triclinic CuCs₂SbSe₄ (P-1); ML-HSE06 hybrid DFT; predicted band gap: 1.75 eV
orthorhombic Rh₄Cu₃MnHf₂ (Cmmm); ML-HSE06 hybrid DFT; predicted band gap: 0.00 eV
Ba7MnNb8O24F10 (Cm); ML-HSE06 hybrid DFT; predicted band gap: 3.16 eV
monoclinic MgN₂ (P2₁); ML-HSE06 with spin-orbit coupling; predicted band gap: 2.23 eV
K2CdSnO4 (C2); ML-HSE06 hybrid DFT; predicted band gap: 3.11 eV
trigonal Cd₅CaP₂Cl₆ (P-3m1); ML-HSE06 hybrid DFT; predicted band gap: 3.28 eV
orthorhombic TcMo₁₇Se₃₆ (Amm2); ML-HSE06+D3; predicted band gap: 0.80 eV
orthorhombic Zr₂InSiN₅ (Pnma); ML-HSE06 hybrid DFT; predicted band gap: 2.40 eV
orthorhombic Y₄GaSb₁₂Pd₃S₈ (Cmcm); ML-HSE06 hybrid DFT; predicted band gap: 0.00 eV
K3LiGeSe4 (P21/c); ML-HSE06 hybrid DFT; predicted band gap: 2.97 eV
trigonal Ru₃Fe₁₀GaV₈Ta₂ (P3m1); ML-HSE06 hybrid DFT; predicted band gap: 0.00 eV
Cd3Hg2Se5 (I-4m2); ML-HSE06 hybrid DFT; predicted band gap: 0.69 eV
Cd4Te3S (Pmm2); ML-DD-r2SCANH with spin-orbit coupling; predicted band gap: 1.40 eV
monoclinic calcium triphosphide (C2/m); ML-HSE06 hybrid DFT; predicted band gap: 0.40 eV
monoclinic ScRb₃As₂ (Cm); ML-HSE06 hybrid DFT; predicted band gap: 1.57 eV
monoclinic CdRb₂GeSe₃S (Cm); ML-evGW0; predicted band gap: 3.67 eV
Ta7Cu4Sn15Te18Se28 (P3m1); ML-HSE06 hybrid DFT; predicted band gap: 0.00 eV
Mg4ZnS5 (P3m1); ML-HSE06 hybrid DFT; predicted band gap: 3.77 eV
Th2NbPbS3F9 (P1); ML-HSE06 hybrid DFT; predicted band gap: 2.71 eV
monoclinic TlAg₂GeSe₃S (Pc); ML-HSE06 hybrid DFT; predicted band gap: 0.31 eV
orthorhombic Pt₅Ru₆Ni₅Cu₂Al₆ (Cmc2₁); ML-HSE06 hybrid DFT; predicted band gap: 0.00 eV
triclinic P₇O₁₃ (P-1); ML-HSE06 hybrid DFT; predicted band gap: 5.10 eV
orthorhombic FeCa₂N₂H (Pnma); ML-HSE06 hybrid DFT; predicted band gap: 2.42 eV
Cu3Ag11Sb2Te2O6 (Cmmm); ML-HSE06 hybrid DFT; predicted band gap: 0.03 eV